formula; symmetry; functional; interband ε2 at 1.5 eV
CaLaAg; P63/mmc; ML-DFT (r2SCAN); 20.4
Mg3W5; P4/mmm; ML-DFT (r2SCAN); 30.3
Ba2Ag3AuGa4; P-4m2; ML-DFT (r2SCAN); 25.2
monoclinic Ge2ZnZr2; C2/m, no. 12; ML-DFT (r2SCAN); 25.2
orthorhombic GaSc6Zn5; Immm, no. 71; ML-DFT (r2SCAN); 23.7
Y2NiCoAl4; Amm2; ML-DFT (r2SCAN); 22.6
tetragonal AlGa2Ni5; I4/mmm, no. 139; ML-DFT (r2SCAN); 24.5
rhombohedral AuIr3La8Te4; R-3m, no. 166; ML-r2SCAN+rVV10; 4.87
cubic Hf6PrRh3Ru3Th; Fm-3m, no. 225; ML-DFT (r2SCAN); 24.5
hexagonal LaP2W; P63/mmc, no. 194; ML-DFT (r2SCAN); 13.9
MgTi3Co2Ge4Ir2; Amm2; ML-DFT (r2SCAN); 25.5
orthorhombic Ag10BaZn2; Fmmm, no. 69; ML-DFT (r2SCAN); 21.1
Zn3Au13; P4mm; ML-DFT (r2SCAN); 8.2
Ti6Ga2B; P-62m; ML-DFT (r2SCAN); 29.1
rhombohedral As3SbTe4Y8; R-3m, no. 166; ML-r2SCAN+rVV10; 3.18
Hf3Sn3Bi2IrRu3; F-43m; ML-DFT (r2SCAN); 11.5
tetragonal Ir3Si4Sr2Zn; P-4m2, no. 115; ML-DFT (r2SCAN); 20.5
orthorhombic GePtSc; Cmcm, no. 63; ML-DFT (r2SCAN); 18.9
orthorhombic Cr2Mn4Y3; Amm2, no. 38; ML-DFT (r2SCAN); 23.0
monoclinic Ag2Cu4Y3; C2/m, no. 12; ML-DFT (r2SCAN); 17.8
orthorhombic AlCo2Si; Pmmm, no. 47; ML-DFT (r2SCAN); 8.7
MgCrPd2; P4/mmm; ML-DFT (r2SCAN); 26.4
rhombohedral Al3Bi10Ca3La3Pt5; R3m, no. 160; ML-r2SCAN+rVV10; 17.1
hexagonal CaO2Si4SrTa3; P63/mmc, no. 194; ML-DFT (r2SCAN); 11.7
S3TeZr2As6; C2/m; ML-DFT (r2SCAN); 12.9
tetragonal Hf2Si2Y; P4/mbm, no. 127; ML-DFT (r2SCAN); 19.5
Zr6NbRh2; C2/m; ML-DFT (r2SCAN); 34.2
rhombohedral LaNiPdPt; R3m, no. 160; ML-DFT (r2SCAN); 25.7
La4OTe2Se; P2/m; ML-r2SCAN+rVV10; 8.3
orthorhombic AuIrSm; Pnma, no. 62; ML-DFT (r2SCAN); 27.7
orthorhombic Ag4MgMn3YZr3; Pca21, no. 29; ML-DFT (r2SCAN); 24.6
monoclinic Cu3MgNbSm; P2/c, no. 13; ML-DFT (r2SCAN); 24.8